Estimated by a model fitted to DFT

We ran estimated HSE06 on Be on Si's site next to a vacancy of O in alpha-quartz SiO2 [P3221] and found that its E$_b$ for $\mathrm{Be_{Si}}^{-1}$ + $\mathrm{V_{O}}^{0}$ -> ($\mathrm{Be_{Si}}$–$\mathrm{V_{O}}$)$^{-1}$ (energy released on pairing) is 2.86 eV.

We ran ML-HSE06 on B on Si's site next to S on Si's site in zinc-blende SiGe [F-43m] (an ordered alloy) and found that its E$_b$ for $\mathrm{B_{Si}}^{-1}$ + $\mathrm{S_{Si}}^{+1}$ -> ($\mathrm{B_{Si}}$–$\mathrm{S_{Si}}$)$^{0}$ (energy released on pairing) is 0.34 eV.

We ran ML-estimated HSE06 on Br on O's site next to Sn on Zr's site in ZrSiO4 [I41/amd] and found that its E$_b$ for Fermi level in the middle of the gap (energy released on pairing) is 0.34 eV.

We ran ML-HSE06 on a nearest-neighbor $\mathrm{B_{Si}}$–$\mathrm{Ga_{Si}}$ pair in diamond cubic silicon and found that its E$_b$ for $\mathrm{B_{Si}}^{-1}$ + $\mathrm{Ga_{Si}}^{-1}$ -> ($\mathrm{B_{Si}}$–$\mathrm{Ga_{Si}}$)$^{-2}$ (energy released on pairing) is -0.45 eV.

We ran ML-predicted HSE06 on a pair made of a N atom occupying an O lattice site and an interstitial vanadium atom in alpha-alumina [R$\bar{3}$c, #167] and found that its E$_b$ for $\mathrm{N_{O}}^{-1}$ + $\mathrm{vanadium_{i}}^{+2}$ -> ($\mathrm{N_{O}}$–$\mathrm{vanadium_{i}}$)$^{+1}$ (energy released on pairing) is 1.95 eV.

When a nearest-neighbor $\mathrm{V_{Zr}}$–$\mathrm{F_{i}}$ pair in monoclinic ordered Hf$_{0.5}$Zr$_{0.5}$O$_2$ [Pc, #7] (ordered arrangement of the alloy atoms) is calculated with estimated HSE06, the E$_b$ for neutral pair from neutral constituents (energy released on pairing) is 1.88 eV.

We ran ML-predicted HSE06 on a nearest-neighbor $\mathrm{Si_{Ca}}$–$\mathrm{Te_{F}}$ pair in cubic calcium fluoride [Fm$\bar{3}$m, #225] and found that its E$_b$ for $\mathrm{Si_{Ca}}^{0}$ + $\mathrm{Te_{F}}^{-1}$ -> ($\mathrm{Si_{Ca}}$–$\mathrm{Te_{F}}$)$^{-1}$ (energy released on pairing) is 1.82 eV.

We ran estimated HSE06 on a nearest-neighbor $\mathrm{Nb_{Si}}$–$\mathrm{N_{i}}$ pair in sinoite (disilicon dinitride oxide) and found that its E$_b$ for $\mathrm{Nb_{Si}}^{+1}$ + $\mathrm{N_{i}}^{0}$ -> ($\mathrm{Nb_{Si}}$–$\mathrm{N_{i}}$)$^{+1}$ (energy released on pairing) is 0.58 eV.

When a nearest-neighbor $\mathrm{Ta_{Si}}$–$\mathrm{Ti_{Si}}$ pair in beta-silicon nitride is calculated with estimated HSE06, the E$_b$ for $\mathrm{Ta_{Si}}^{+1}$ + $\mathrm{Ti_{Si}}^{0}$ -> ($\mathrm{Ta_{Si}}$–$\mathrm{Ti_{Si}}$)$^{+1}$ (energy released on pairing) is 0.16 eV.

We ran ML-HSE06 on a pair made of Si on a lattice site and an interstitial vanadium atom in alpha-germanium and found that its E$_b$ for Fermi level at the valence band maximum (energy released on pairing) is 0.04 eV.

When a pair made of an interstitial H atom and an interstitial vanadium atom in w-aluminum nitride is calculated with ML-predicted HSE06, the E$_b$ for neutral pair from neutral constituents (energy released on pairing) is 3.24 eV.

When a nearest-neighbor $\mathrm{Cl_{O}}$–$\mathrm{S_{O}}$ pair in cuprite cuprous oxide is calculated with surrogate HSE06, the E$_b$ for Fermi level at the conduction band minimum (energy released on pairing) is -0.07 eV.

When a nearest-neighbor $\mathrm{Si_{Al}}$–$\mathrm{Cl_{i}}$ pair in zinc-blende aluminum arsenide [F$\bar{4}$3m, #216] is calculated with ML-HSE06, the E$_b$ for $\mathrm{Si_{Al}}^{+1}$ + $\mathrm{Cl_{i}}^{-1}$ -> ($\mathrm{Si_{Al}}$–$\mathrm{Cl_{i}}$)$^{0}$ (energy released on pairing) is 0.66 eV.

When a nearest-neighbor $\mathrm{F_{O}}$–$\mathrm{Mo_{Ga}}$ pair in β-gallium oxide is calculated with surrogate HSE06, the E$_b$ for $\mathrm{F_{O}}^{+1}$ + $\mathrm{Mo_{Ga}}^{+3}$ -> ($\mathrm{F_{O}}$–$\mathrm{Mo_{Ga}}$)$^{+4}$ (energy released on pairing) is -1.34 eV.

When a nearest-neighbor $\mathrm{Cr_{i}}$–$\mathrm{H_{i}}$ pair in zinc-blende gallium phosphide [F$\bar{4}$3m, #216] is calculated with surrogate HSE06, the E$_b$ for Fermi level in the middle of the gap (energy released on pairing) is 1.04 eV.

When a nearest-neighbor $\mathrm{C_{O}}$–$\mathrm{Ge_{Sn}}$ pair in α-tin monoxide [P4/nmm, #129] is calculated with estimated HSE06, the E$_b$ for $\mathrm{C_{O}}^{0}$ + $\mathrm{Ge_{Sn}}^{0}$ -> ($\mathrm{C_{O}}$–$\mathrm{Ge_{Sn}}$)$^{0}$ (energy released on pairing) is 0.38 eV.